Estimated by a model fitted to DFT

When interstitial P with charge +1 in Ge (diamond-cubic) is calculated with ML-estimated r2SCAN, the rate-limiting migration barrier is 0.45 eV.

We ran ML-estimated r2SCAN on mobile interstitial P, q = +3 in cuprite Cu2O and found that its long-range migration barrier is 0.95 eV.

When the +2 state of C on N moving with a neighbouring V_N in Si3N4 (β-phase) is calculated with estimated HSE06, the activation energy for migration is 4.12 eV.

When migration of interstitial Sb in Al2O3 (R-3c) (corundum, charge +3) is calculated with ML-HSE06, the migration barrier is 3.07 eV.